Estimated by a model fitted to DFT

Crystal & Functional & Remark & Result \\
\hline
A15 tungsten(100)/defect chalcopyrite zinc aluminum selenide (100) interface & ML-predicted r2SCAN+rVV10 & this method failed a lab check: work of separation & work of separation (WoS) 1.72 J/m^2 \\
matlockite-type lead fluorobromide (001)/cubic rubidium chloride (100) interface & ML-predicted r2SCAN+rVV10 & - & work of separation (WoS) 0.18 J/m^2 \\
C11b TaNi$_{2}$(110)/tetragonal manganese aluminum (001) interface & ML-predicted r2SCAN+rVV10 & - & work of separation (WoS) 4.2 J/m^2 \\
D019 trititanium aluminide (10$\bar{1}$0)/CsCl-type YbPd(110) interface & ML-predicted r2SCAN+rVV10 & - & work of separation (WoS) 2.97 J/m^2 \\
cubic platinum diphosphide (110)/cubic zinc aluminate (110) interface & ML-predicted r2SCAN+rVV10 & - & work of separation (WoS) 1.54 J/m^2 \\
hexagonal LiPd(10$\bar{1}$0)/rhombohedral RbSmSe$_{2}$(10$\bar{1}$1) interface & ML-predicted r2SCAN+rVV10 & this method failed a lab check: work of separation & work of separation (WoS) 1.04 J/m^2 \\
P63/mmc Mg(0001) on Pnma Cr3C(001) & ML-predicted r2SCAN+rVV10 & - & work of separation (WoS) 3 J/m^2 \\
nickel germanide (111) with a barium(110) overlayer & ML-predicted r2SCAN+rVV10 & this method has passed no lab check, and failed one on pairs that react & interfacial cleavage energy 2.02 J/m^2 \\